crystal  method  remark  density [g/cm³]
non-crystalline Si0.57P0.28Al0.15Ox  ML-r2SCAN+rVV10  a learned potential made the glass  2.32
a-Fe0.41Ni0.37P0.22  ML-DFT-r2SCAN  a learned potential made the glass  7.50
non-crystalline Y0.6Zn0.4Ox  ML-r2SCAN+rVV10  a learned potential made the glass  5.29
a-Co0.59B0.35Cr0.06  ML-DFT-r2SCAN  a learned potential made the glass  7.76
non-crystalline Te0.52Si0.3Ge0.18  ML-r2SCAN+rVV10  a learned potential made the glass  4.57
amorphous Hf62Ta38 oxynitride with 50% N  ML-r2SCAN+rVV10  a learned potential made the glass  9.84
non-crystalline silicon aluminum oxynitride (Si0.91Al0.09O0.483N0.981)  ML-r2SCAN+rVV10  a learned potential made the glass  2.90
amorphous Cu51Al49 oxynitride with 12% N  ML-r2SCAN+rVV10  a learned potential made the glass  4.17
a-Co0.73Cu0.18Hf0.09  ML-DFT-r2SCAN  a learned potential made the glass  9.84
amorphous Hf53W37Sr10 oxynitride with 48% N  ML-r2SCAN+rVV10  a learned potential made the glass  8.55
non-crystalline Hf0.44Ba0.32Al0.24Ox  ML-r2SCAN+rVV10  a learned potential made the glass  6.49
non-crystalline silicon titanium magnesium aluminum oxynitride (Si0.66Ti0.18Mg0.08Al0.08O1.187N0.462)  ML-r2SCAN+rVV10  a learned potential made the glass  2.87
non-crystalline Se0.65Te0.27In0.08  ML-r2SCAN+rVV10  a learned potential made the glass  4.99
a-Fe0.91B0.06P0.03  ML-DFT-r2SCAN  a learned potential made the glass  7.46
non-crystalline Te0.39Sb0.28Al0.24In0.09  ML-r2SCAN+rVV10  a learned potential made the glass  5.32
a-Ti0.53P0.26Co0.21  ML-DFT-r2SCAN  a learned potential made the glass  5.44
non-crystalline Ta0.39Ti0.28Nb0.18Hf0.15Ox  ML-r2SCAN+rVV10  a learned potential made the glass  6.34
non-crystalline La0.93Zr0.07Ox  ML-r2SCAN+rVV10  a learned potential made the glass  6.17
amorphous Al58B14Co13Mo15  ML-DFT-r2SCAN  a learned potential made the glass  4.90
non-crystalline In0.56Zn0.31Si0.13Ox  ML-r2SCAN+rVV10  a learned potential made the glass  5.97
amorphous nickel-boron (70 at.% Ni and 30 at.% B)  ML-DFT-r2SCAN  a learned potential made the glass  8.10
non-crystalline Si0.46B0.38Y0.16Ox  ML-r2SCAN+rVV10  a learned potential made the glass  2.70
non-crystalline Al0.71Mg0.17Zr0.12Ox  ML-r2SCAN+rVV10  a learned potential made the glass  3.45
non-crystalline Ti0.67La0.29Si0.04Ox  ML-r2SCAN+rVV10  a learned potential made the glass  4.71